Rough figures, taken from calculations and perturbed at random.

The entry for fluorine replacing oxygen paired with fluorine replacing oxygen in HZO (No. 7, an ordered alloy) records the approximate HSE (2+/2−) CTL above the VBM as 4.9 eV.
With exchange and correlation described by approximate r²SCAN+rVV10 with HSE06 band edges, the electron Schottky barrier for a Zr5Ge3(10-10)/AlGaAs2(112) [zincblende (110)] Schottky contact (remark: this method failed a lab check: a barrier's change between two metals on one substrate) is 0.80 eV.
The approximate r²SCAN+rVV10 with HSE06 band edges data give the E_v(CdS) - E_v(CdTe) for cubic CdS(110) deposited on CdTe(110) as about -1.08 eV.
Estimated complex binding energy (positive = bound) for neutral defects for carbon replacing boron paired with a boron monovacancy in h-boron nitride (No. 194) (remark: v_B can rearrange into a lower defect) (approximate HSE): about 3.3 eV.
In this work, the (−/2−) CTL above the VBM for hafnium replacing aluminum paired with an aluminum monovacancy in sapphire (alumina) at the approximate PBE0 level is about 1.9 eV.
Our approximate r²SCAN estimate of the segregation energy from bulk Si0.5Ge0.5 for Cu as an interstitial at the interface of Si0.5Ge0.5 on Ge(001) (0.78×10¹⁴ per cm²) (remark: another sort of site lies lower; the alloy is an ordered stand-in) is 0.0 eV.
Within the approximate r²SCAN approximation, the ΔG_seg at grain boundaries for Al solute in Ir at 550 K takes the value about -0.3 eV.
For the hole Schottky barrier of a Ta2Ni(101)/Cu2HgSiS4(010) Schottky contact (remark: this method failed a lab check: a barrier's change between two metals on one substrate), approximate r²SCAN+rVV10 with HSE06 band edges yields 0.43 eV.
